In place of calculations or measurements, all entries below give a machine-learned model's estimate of what the named method would yield. Some random noise has been added.

The entry for Te at a site normally held by O with Br on the O sublattice as its nearest neighbour in MgO (Fm-3m) (remark: all defects neutral) records the ML-HSE06 pairwise binding energy as -0.2 eV.
For the impurity-modified work of separation of the Fe(110)/CaO(001) (rock salt structure) interface after the addition of 12.3 atoms of F per square nanometre (remark: this method failed a lab check: a work of adhesion's change between two substrates), ML-r2SCAN+rVV10 yields about 0.7 J/m2.
Our ML-r2SCAN estimate of the relaxed work of separation (cost per unit area of detaching the film, with the impurity on the more favourable face) for a layer of Re(0001) on a substrate of Mo2C(111) (ζ-Fe2N structure) with Mg at 1/2 monolayer coverage sandwiched between them (remark: not checked against measurements) is 2.7 J/m2.
Q: What is the ML-HSE06 neutral-pair binding energy (positive when the pair is more stable than its separate neutral parts) for SiGe containing the Ga-on-Ge substitution and the Hf interstitial as nearest neighbours? A: 2.0 eV.
The relaxed adhesion energy (work per area to split the interface, minimized over which surface keeps the impurity) that ML-r2SCAN+rVV10 assigns to an overlayer of Bi(0001) on MnP-type PtSi(111) with 4.5 N atoms per square nanometre at the buried interface (remark: this method has passed no lab check, and failed one on pairs that react) is 0.77 J/m².
Q: What is the ML-HSE06 pair binding energy (energy of the isolated neutral defects minus that of the neutral pair) for Zn on the Te sublattice directly beside the Ta adatom in monolayer MoTe2? A: about 0.6 eV.
For the pair binding energy (neutral charge states, negative if unbound) of monolayer MoTe2 containing the Cr_Te substitutional defect and a vacant Te site as nearest neighbours, ML-HSE06 yields about 0.39 eV.
Estimated work of separation for Cu(001) on HfO2(-111) (baddeleyite structure) with S impurities at 5.7e14 cm⁻² trapped beneath the film (remark: not checked against measurements) (ML-r2SCAN): 0.09 J/m².
Using ML-HSE06, we find that the pair binding strength (energy by which the neutral pair lies below its separate neutral constituents) for the first-neighbour pair formed by the Co_Si substitutional defect and a single Zn atom replacing Si in Si (Fd-3m) is 0.7 eV.
